These calculated values have been blurred a little, so none is exact.

In approximate r2SCAN, the ΔE relative to the closest pair (lowest found, q = -2, d = 4.64 Å) associated with the vacancy-fluorine pair (V_La–F_O) in rhombohedral perovskite lanthanum aluminate is about 0.08 eV.
Approximate r2SCAN puts the ΔE relative to the closest pair (lowest found, q = +1, d = 3.86 Å) for the gallium-fluorine pair (Ga_Al–F_O) in α-alumina (R-3c) at about -0.01 eV.
For the phosphorus-lithium pair (P_N–Li_Ga) in hexagonal gallium nitride (remark: Li_Ga–P_N can rearrange into a lower defect), the approximate r2SCAN ΔE relative to the closest pair (lowest found, q = -2, d = 3.23 Å) is about 0.09 eV.
The approximate r2SCAN result for the ΔE relative to the closest pair (lowest found, q = -2, d = 3.45 Å) of Al on Ge's site next to N on O's site in rutile GeO2 (P42/mnm) is about -0.62 eV.
According to approximate r2SCAN, the ΔE relative to the closest pair (lowest found, q = -3, d = 4.04 Å) for N on O's site next to Sr on Hf's site in HfZrO4 (Pc, an ordered alloy) equals about -0.3 eV.
The approximate r2SCAN number for the ΔE relative to the closest pair (lowest found, q = +1, d = 4.03 Å) of C on O's site next to Mo on In's site in bixbyite In2O3 (Ia-3) (remark: a level of C_O–Mo_In may be missing) is about 2.22 eV.
With the approximate r2SCAN functional, the ΔE relative to the closest pair (lowest found, q = -1, d = 3.66 Å) for C on O's site next to F on O's site in HfO2 (Pca21) works out to about 0.2 eV.
With exchange and correlation described by approximate r2SCAN, the ΔE relative to the closest pair (lowest found, q = 0, d = 4.3 Å) for the zinc-fluorine pair (Zn_In–F_O) in bixbyite indium oxide (Ia-3) is 0.4 eV.
Approximate r2SCAN ΔE relative to the closest pair (lowest found, q = -1, d = 5.45 Å) for the vacancy-gallium pair (V_Si–Ga_Si) in c-silicon: about 0.94 eV.
